Properties predicted by machine learning (not simulated directly):

At the ML-DFT-HSE06 level, In vacancy in In3BN4 [Cm] (remark: further charges may be stable) shows an ε(+1/0) − Ev of 1.17 eV.
According to ML-r2SCAN+rVV10, Ba3P2O8(01-15) (R-3m) covered by Ni2In3(0001) (P-3m1) (remark: this method failed a lab check) has a W_sep of 0.65 J m⁻².
According to ML-DFT-r2SCAN, a neutral vacancy on the magnesium sublattice in wurtz-stannite Cu2MgSiSe4 (Mg-rich conditions) has a formation energy E_f of 2.86 eV.
At the ML-DFT-r2SCAN level, hexagonal MgTiNi2Bi2 [P6322, hexagonal] shows a CBM effective mass of 1.31 mₑ.